Values estimated by a neural network for materials that may not exist (not simulated directly):

| compound | space group | method | result |
|---|---|---|---|
| Ca16YAl7Pt2Au14 | C2/c | ML-DFT-r2SCAN | smallest intraband plasma frequency 1.85 eV |
| F8InTi2 | Immm, No. 71 | ML-r2SCAN+U | imaginary part of the interband dielectric function at 5 eV 1.12 |
| Ba2MgUO6 | Fm-3m | ML-r2SCAN+U shifted to the HSE06 gap | ideal solar cell efficiency η (thickness L = 0.5 μm, direct absorption) 0.0 % |
| K2MnO12P4 | Pnma, No. 62 | ML-r2SCAN+U shifted to the HSE06 gap | static electronic birefringence 0.0163 |
| ZnZr8Re4 | I4/m | ML-DFT-r2SCAN | absorptance averaged over the solar spectrum in the opaque limit 40.9 % |
| CuSeSrTe2Y | Cmcm, No. 63 | ML-r2SCAN+rVV10 | longitudinal sound velocity 3.91 km s⁻¹ |
| CuSb4GeO8 | F-43m | ML-DFT-r2SCAN | volume scaling exponent of the magnetic moment 0.22 |
| Al2CCa | P42/mbc, No. 135 | ML-DFT-r2SCAN | R(633 nm) 42.7 % |